Estimates, from a fitted model

For each compound: ML-estimated formation enthalpy [eV per atom]; ML-estimated θ_D [K]; ML-estimated thermal conductivity λ [W/m·K]; ML-estimated modulus of rigidity [gigapascals]; ML-estimated melting point [kelvin]
Rb2GeCl6 is -1.7 166 0.9 6.8 734
H6NiSO7 is -1.2 465 2.5 23.7 672
V6Cu7SiO24 is -1.9 411 2.1 34.5 1300
CsS2 is -0.9 132 0.77 5.6 718
hexagonal Zr14Ge51 (space group No. 175) is -0.45 398 18 71 1316
As0.988N0.012 is 0.02 263 11 29.5 823
V7C3 is -0.50 624 21 114 2322
NaLiS is -1.4 445 4.2 24.4 1268
Eu2Tc2O7 is -2.6 440 4.5 78 1939
MoAg2O3 is -1.2 257 2.0 29.9 1216
barium sulfite (BaSO3) is -2.5 295 2.4 24.6 1314
ZrF3 is -3.6 310 14 26.8 1153
Mg6DyP5 is -1.0 442 3.0 44.1 1811
Sn3Nb5 is -0.27 307 7.4 64 2045
GaCaSiO4F is -3.1 578 4.1 66 1766
orthorhombic K8SiS6 (space group No. 33) is -1.4 233 0.9 9.3 1068